Machine-learning estimates, not calculations

silicon, interstitial Si beside a Cr atom at an interstitial site by surrogate HSE06 (remark: shallow levels aren't counted) => +2/+1 thermodynamic level (from VBM) 0.07 eV
hexagonal La2O3, one Na atom in an interstitial position directly beside one Zr atom in place of a host La atom by ML-estimated HSE06 (remark: shallow levels aren't counted) => transition level above valence band (-1/-2) 5.26 eV
wurtzite ZnO, extra Cu atom between lattice sites in the first coordination shell of substitutional Mo on the Zn site by ML-predicted HSE06 (remark: shallow levels aren't counted) => location of ε(+2/+1) above the valence band edge 2.14 eV
β-Ga2O3, substitutional C on the O site next to one Mo atom in place of a host Ga atom by ML-estimated HSE06 (remark: shallow levels aren't counted) => energy of the +7/+6 transition above the valence band top 0.72 eV
SiGe, ordered as zinc blende (the real alloy is random), O_Si-O_i complex by estimated HSE06 (remark: shallow levels aren't counted) => thermodynamic charge transition level (+2/+1) from the valence band 0.14 eV
corundum (Al2O3), complex of O at an interstitial site and I at a site normally held by O at nearest-neighbour separation by surrogate HSE06 (remark: shallow levels aren't counted) => +3/+2 ionization level above the VBM 0.8 eV
β-Si3N4, 1NN complex of the C-on-N substitution with one Sr atom in place of a host Si atom by estimated HSE06 (remark: shallow levels aren't counted) => (+2/+1) level measured from the valence band maximum 0.75 eV
orthorhombic Si2N2O, nearest-neighbour pair of a single Zn atom replacing Si and one Ta atom in place of a host Si atom by ML-predicted HSE06 (remark: shallow levels aren't counted) => E(-1/-2) − E_VBM 5.74 eV